Machine-learning estimates, not calculations

LiPb(10-11) grown on LiTa3O8(110)
functional: ML-estimated r2SCAN+rVV10
remark: this method failed a lab check: work of separation
ideal work of separation (W_sep): 1.07 J/m²

Nb3Si2(110) grown on Nb(110)
functional: ML-estimated r2SCAN+rVV10
ideal work of separation (W_sep): 4.33 J/m²

HfH2(101) grown on LiCl(100)
functional: ML-estimated r2SCAN+rVV10
remark: this method failed a lab check: work of separation
ideal work of separation (W_sep): 0.33 J/m²

MoB(001) grown on Ta3Al2C(100)
functional: ML-estimated r2SCAN+rVV10
ideal work of separation (W_sep): 4.41 J/m²

P63/mmc NiSb(10-11) on P-62m Pd2Si(0001)
functional: ML-estimated r2SCAN+rVV10
ideal work of separation (W_sep): 2.65 J/m²

Nb21S8(100) grown on IrSi(101)
functional: ML-estimated r2SCAN+rVV10
ideal work of separation (W_sep): 3.61 J/m²

ZrRu(110) grown on AlAs(110)
functional: ML-estimated r2SCAN+rVV10
remark: this method failed a lab check: work of separation
ideal work of separation (W_sep): 2.68 J/m²

Ce(111)/quartz-structured GeO2(0001)
functional: ML-estimated r2SCAN+rVV10
remark: this method failed a lab check: a work of adhesion's change between two substrates
separation work: 0.82 J/m²

Pnnm Bi2O2S(110) on R-3m RbLaS2(0001)
functional: ML-estimated r2SCAN+rVV10
ideal work of separation (W_sep): 0.27 J/m²

Fe3Al(100) grown on CoPt(001)
functional: ML-estimated r2SCAN+rVV10
ideal work of separation (W_sep): 4.95 J/m²

Ta2Se(001) grown on Rb2PtCl6(100)
functional: ML-estimated r2SCAN+rVV10
remark: this method failed a lab check: work of separation
ideal work of separation (W_sep): 0.24 J/m²

Bi4Se3(0001) grown on RuAl(111)
functional: ML-estimated r2SCAN+rVV10
ideal work of separation (W_sep): 2.64 J/m²